Estimates, from a fitted model

For each compound: ML-estimated band gap energy [electron-volts]; ML-estimated shear modulus [gigapascals]; ML-estimated Debye temperature [kelvin]; ML-estimated formation enthalpy [eV/atom]; ML-estimated bulk modulus K [gigapascals]
KAsSeO: 2.31, 10.3, 187, -1.13, 20
Ag10HfKO3F25: 1.67, 13.0, 202, -1.55, 37
Ge0.23TePb0.77: 0.31, 21.2, 169, -0.32, 38
SrMo0.95S0.05O4 (space group I41/a): 4.42, 34.5, 357, -2.66, 68
Lu2Si1.98Ge0.02O7: 7.15, 72, 484, -3.55, 170
Rb0.8Na0.2RhO2: 1.63, 37.4, 323, -1.29, 80
Eu6MgNi5O18Sr3: 2.28, 64, 389, -2.71, 140
Hf2H5N4Br: 3.53, 26.0, 296, -0.92, 47
Cu36Tl7Te22: 0.55, 17.1, 170, -0.17, 46
RbAs3H2O9: 4.81, 25.7, 348, -1.49, 40
CeSiCuS3: 1.99, 30.0, 300, -1.35, 62
Te2MoPt3PbO11: 2.15, 25.1, 236, -1.11, 55
Pb0.9In0.1Se (space group Fm-3m): 0.32, 24.5, 166, -0.50, 50
Be5(Ga2Se5)2: 2.84, 28.2, 272, -0.87, 51
Al1.2B0.8NiO4: 4.03, 114, 773, -2.62, 210
LiGa0.6In0.4O2: 4.51, 48.7, 491, -2.20, 90
Rb2P2PtSe6: 1.62, 8.3, 146, -0.67, 16
As0.9P0.1 (space group Cmce): 0.36, 20.3, 215, 0.01, 31
InAlO3: 4.30, 100, 605, -2.68, 210
Te0.9Se0.1O2: 3.47, 21.0, 243, -1.08, 51
Ti3Sc2CaO10: 3.31, 87, 637, -3.51, 170
CuSbCBr4O: 2.53, 5.5, 123, -0.52, 11
Ba2Al2Sn2O9: 4.01, 52, 415, -2.85, 110
Cu3GaSe3: 1.21, 25.2, 241, -0.42, 59
In2Mg3O6: 4.06, 66, 510, -2.49, 150
Cr2GeSe5 (space group P2_1/m): 0.79, 25.9, 237, -0.58, 48
GdLaAs2Se8 (space group I4_1/amd): 1.45, 17.3, 196, -0.95, 45
Nb0.99Sb0.01NO: 2.11, 125, 599, -1.91, 290
RbTlSe2: 1.66, 11.4, 139, -0.75, 19
RhFeNO4 (space group Fd-3m): 1.42, 49.1, 406, -1.00, 130
KGdS0.8Se1.2: 3.28, 25.1, 245, -2.05, 41
NaGa0.09W1.91O6: 3.28, 45.2, 353, -2.22, 100